Machine-learned estimates follow: all values approximate what the named method would give, and none is a calculation or measurement. Some random noise has been added.

If ML-predicted HSE06 is used for the (Fe_Ge–P_Ge) defect complex in zinc-blende SiGe (long-range-ordered alloy), the resulting binding energy for neutral pair from neutral constituents (positive = bound) is 1.4 eV.
Question: For an interstitial aluminum atom held at a vacancy decorated with four Bi on adjacent substitutional sites in diamond cubic Si (Fd-3m, #227), what is the attachment energy (one extra neutral interstitial joining a neutral cluster, positive if bound) in ML-predicted HSE06? Answer: about 1.3 eV.
Note that the ML-predicted HSE06 binding energy of the complex (energy released on pairing) for neutral pair from neutral constituents for the O–Sc complex (Oᵢ–Scᵢ) in TeZn (No. 216) is 2.9 eV.
The table lists the ML-predicted HSE06 association energy (energy released on pairing) for neutral pair from neutral constituents for the Ni-P pair (Ni_{i}–P_{O}) in anatase TiO2 (I41/amd, No. 141) as 2.1 eV.
For the film-substrate work of separation (including relaxation, with the impurity remaining on the surface where it is more stable) for Sn(100)/YF₃(001) (β-YF3 structure) with 10.3 fluorine atoms per square nanometre between film and substrate (remark: this method failed a lab check: a work of adhesion's change between two substrates), the ML-predicted r2SCAN+rVV10 value is 1.0 J m-2.
As for a Sc–Br defect pair (Sc_Si–Br_Ge) in zinc-blende GeSi (F4̄3m, chemically ordered alloy), the binding energy of the complex (energy released on pairing) for neutral pair from neutral constituents with ML-predicted HSE06 comes out at about 2.92 eV.
[ML-predicted HSE06] The E<sub>bind</sub> (> 0 is attractive) for neutral defects for an Au<sub>i</sub>-Pt<sub>i</sub> pair in diamond-cubic Ge (Fd-3m) is about 1.4 eV.
With ML-predicted r2SCAN, the interface segregation energy (lowest-energy interface site minus semiconductor bulk site) for the Zn_Si substitutional defect at the junction of WSi₂ and Si(001) (remark: an idealized interface) is -1.6 eV.
The ML-predicted HSE06 functional places the binding energy for neutral pair from neutral constituents (positive if bound) for the tantalum-yttrium pair (Ta(i)–Y(Ge)) in zinc-blende SiGe (an ordered alloy) at 2.0 eV.
For reference, the ML-predicted HSE06 pair binding energy (neutral defects, > 0 is attractive) for Re_Si–Ru_i in silicon (Si) is about 1.8 eV.
The value we adopt for the ML-predicted r2SCAN interfacial work of separation (both surfaces relaxed, impurity retained by the one that binds it more strongly) of the TiN(001)-on-RuSi(110) (caesium chloride structure) interface carrying 8.4 carbon atoms per square nanometre (remark: not checked against measurements) is 1.9 J m-2.
The ML-predicted HSE06 number for the binding energy (positive if they attract) (between neutral defects) of Y on Si's site next to interstitial Cr in zinc-blende SiGe (F-43m, an ordered alloy) is about 1.8 eV.
At the ML-predicted HSE06 level, the pairing energy for neutral defects (energy released on pairing) for a complex of a substitutional Be impurity at the B site and a substitutional Si impurity at the N site (Be_B–Si_N) in boron nitride (F-43m, No. 216) is 2.1 eV.
The ML-predicted r2SCAN result for the separation energy per unit area (after relaxation, impurity kept on the side that minimizes the energy) of the interface between In(101) and SiO₂(101) (α-cristobalite structure) containing 3.7 atoms of fluorine per square nanometre (remark: not checked against measurements) is 0.3 J m-2.
